Surrogate-model predictions

We ran ML-estimated DFT-HSE06 on the Ca-Ta pair (Ca$_{\mathrm{Al}}$–Ta$_{\mathrm{Al}}$) in alpha-aluminum(III) oxide and found that its binding energy (positive if they attract) (Ca_Al(-1) + Ta_Al(-1) → Ca_Al–Ta_Al(-2)) is -0.04 eV.